Machine-learning estimates, not calculations

* Al2O3, Cu_int carrying total charge 0, corundum: ML-predicted r2SCAN activation energy for migration 1.46 eV
* β-Ga2O3, Mg substituting for Ga and Mo at a site normally held by Ga side by side: ML-predicted HSE06 binding energy with the Fermi level at the conduction band's bottom 0.02 eV
* polar orthorhombic HfO2, vacancy left by a missing Hf atom with O at an interstitial site as its nearest neighbour: ML-predicted HSE06 (remark: shallow levels aren't counted) ε(+2/0) above the valence band maximum 1.09 eV
* 4H-SiC, single Fe interstitial in the first coordination shell of the Cl-on-C substitution: estimated HSE06 (remark: shallow levels aren't counted) (+2/+1) level measured from the valence band maximum 1.9 eV
* hexagonal La2O3, complex of a N atom occupying an O site and a Ta atom occupying a La site: ML-HSE06 (remark: shallow levels aren't counted) transition level above valence band (+3/+1) 1.89 eV
* wurtzite GaN, complex of a Zr atom occupying a Ga site and a H interstitial: ML-predicted HSE06 binding energy for E_F pinned at mid-gap -0.24 eV
* tetragonal ZrO2, mobile interstitial Ni carrying total charge 0: estimated r2SCAN kinetic barrier to long-range diffusion 1.19 eV
* bulk 2H-MoS2, nearest-neighbor pair of Nb at a Mo site and substitutional La on the Mo sublattice: ML-HSE06 binding energy with the Fermi level at the conduction band's bottom -0.47 eV
* wurtzite AlN, 1NN complex of Mg substituting for Al with Ag occupying one Al site: surrogate HSE06 binding energy (positive if they attract) (Ag_Al(0) + Mg_Al(-1) → Ag_Al–Mg_Al(-1)) 0.24 eV
* silicon, Ta_Si-Cr_i pair: surrogate HSE06 energy gain upon Ta_Si(+1) + Cr_i(+1) → Ta_Si–Cr_i(+2) -0.05 eV
* 2H-WSe2, magnesium atom occupying a tungsten site beside hafnium on the tungsten site: ML-HSE06 (remark: shallow levels aren't counted) energy of the 0/-1 transition above the valence band top 0.16 eV
* cuprite (Cu2O), complex of tin at a copper site and a nickel atom at an interstitial site: estimated HSE06 binding energy at E_F = mid-gap 0.22 eV